Estimates for ideal, clean interfaces

When L12 NbIr₃(111) on tetragonal Nb₃Si₂(110) is calculated with ML-r2SCAN+rVV10, the work of separation is 5.11 J/m².
When trigonal CaI₂(0001) on chalcopyrite AgAlTe₂(101) is calculated with ML-r2SCAN+rVV10, the work of separation is 0.17 J/m².
We ran ML-r2SCAN+rVV10 on P4/mbm V3B2(100) on Cm AlGa3N4(010) [wurtzite (11-20)] (remark: this method failed a lab check: work of separation) and found that its work of separation is 3.13 J/m².
When cubic NiAl(110) on cubic ScSb(100) is calculated with ML-r2SCAN+rVV10, the work of separation is 1.59 J/m².
We ran ML-r2SCAN+rVV10 on Li(110) in contact with Ni₂Si(210) (remark: this method has passed no lab check, and failed one on pairs that react) and found that its work of separation is 2.35 J/m².
When cubic ZrC(100) on orthorhombic CsCuO(100) is calculated with ML-r2SCAN+rVV10 (remark: this method failed a lab check: work of separation), the work of separation is 1.09 J/m².
We ran ML-r2SCAN+rVV10 on Pnnm FeSe2(101) on Fm-3m NaBr(100) and found that its work of separation is 0.45 J/m².
When β-W(100) on tetragonal Nb₅Te₄(110) is calculated with ML-r2SCAN+rVV10, the work of separation is 2.48 J/m².
When bcc Li(111) on orthorhombic ScAlN₂(100) [wurtzite (11-20)] is calculated with ML-r2SCAN+rVV10 (remark: this method failed a lab check: work of separation), the work of separation is 1.61 J/m².
We ran ML-r2SCAN+rVV10 on tetragonal TiGa₃(001) on orthorhombic BaCO₃(101) (remark: this method failed a lab check: work of separation) and found that its work of separation is 0.74 J/m².
We ran ML-r2SCAN+rVV10 on hexagonal MoC(11-20) on orthorhombic TlAgTe(001) (remark: this method failed a lab check: work of separation) and found that its work of separation is 1.66 J/m².
We ran ML-r2SCAN+rVV10 on I41/a CaZnF4(101) on P-3m1 La2O2S(01-11) and found that its work of separation is 0.95 J/m².
When I4/mcm W2B(101) on I4/mmm Gd2BiO2(001) is calculated with ML-r2SCAN+rVV10, the work of separation is 3.23 J/m².
When trigonal Co₂AlSi₂(11-20) on hexagonal Co(0001) is calculated with ML-r2SCAN+rVV10, the work of separation is 4.24 J/m².
We ran ML-r2SCAN+rVV10 on cubic LaMg(111) on body-centered tetragonal In(101) and found that its work of separation is 1.95 J/m².
We ran ML-r2SCAN+rVV10 on cubic CoSi₂(111) on pyrite-type PdSb₂(100) and found that its work of separation is 1.57 J/m².
We ran ML-r2SCAN+rVV10 on Au(001) in contact with Li₂O(111) (remark: this method failed a lab check: a work of adhesion's change between two substrates) and found that its work of separation is 0.76 J/m².
We ran ML-r2SCAN+rVV10 on perovskite GdGaO₃(001) on cubic LaAlO₃(110) and found that its work of separation is 3.42 J/m².
We ran ML-r2SCAN+rVV10 on P-6m2 WC(10-10) on Pbcn AlTaO4(010) (remark: this method failed a lab check: work of separation) and found that its work of separation is 1.36 J/m².
When Sr(111) in contact with corundum-structured Al₂O₃(01−12) is calculated with ML-r2SCAN+rVV10 (remark: this method failed a lab check: a work of adhesion's change between two substrates), the work of separation is 1.02 J/m².
When hexagonal Ti₅Si₃(10-10) on B₂₇-TiB(001) is calculated with ML-r2SCAN+rVV10, the work of separation is 4.81 J/m².
We ran ML-r2SCAN+rVV10 on orthorhombic Pd₃B(010) on cubic Rb₂S(111) (remark: this method failed a lab check: work of separation) and found that its work of separation is 1.05 J/m².
When Rh(111) on Zr-ended Zr2SnC(0001) (211 MAX structure) is calculated with ML-r2SCAN+rVV10 (remark: this method has passed no lab check, and failed one on pairs that react), the work of separation is 5.44 J/m².
We ran ML-r2SCAN+rVV10 on rhombohedral Ni₃Se₂(11-20) on orthorhombic Fe₃Al₂Si₄(010) and found that its work of separation is 3.8 J/m².
When Cu₃Au(111) in contact with OsO₂(101) is calculated with ML-r2SCAN+rVV10 (remark: this method has passed no lab check, and failed one on pairs that react), the work of separation is 1.93 J/m².
We ran ML-r2SCAN+rVV10 on cubic SrHg(100) on tetragonal MnIr(101) and found that its work of separation is 2.27 J/m².
When L12 CuAu₃(110) on orthorhombic PdSe₂(001) is calculated with ML-r2SCAN+rVV10 (remark: this method failed a lab check: work of separation), the work of separation is 1.17 J/m².
When orthorhombic Pt₃Ge₂(100) on rhombohedral YOF(0001) is calculated with ML-r2SCAN+rVV10 (remark: this method failed a lab check: work of separation), the work of separation is 0.45 J/m².
We ran ML-r2SCAN+rVV10 on Sc(0001) in contact with B-terminated ReB₂(0001) (remark: this method has passed no lab check, and failed one on pairs that react) and found that its work of separation is 5.13 J/m².
We ran ML-r2SCAN+rVV10 on tetragonal TiAl(101) on tetragonal Si₃Ge(110) [diamond structure (100)] (remark: this method failed a lab check: work of separation) and found that its work of separation is 2.68 J/m².
When fcc Pd(110) on rhombohedral RbSmO₂(0001) is calculated with ML-r2SCAN+rVV10 (remark: this method failed a lab check: work of separation), the work of separation is 0.71 J/m².
When tetragonal WSi₂(110) on α-V₃S(110) is calculated with ML-r2SCAN+rVV10, the work of separation is 3.83 J/m².